Calculated results with some random noise added

A lithium atom occupying a gallium site beside cadmium at a gallium site in wurtzite GaN (P63mc) was studied in approximate HSE06 (remark: the host may rearrange around Cd_Ga–Li_Ga(0)), where its 0/-2 charge-state transition energy above the VBM equals 0.78 eV.
Ge occupying one Si site adjacent to one Mg atom in place of a host Si atom in 4H-SiC (P63mc) was studied in approximate HSE06, where its ε(-1/-2) above the valence band maximum equals 1.44 eV.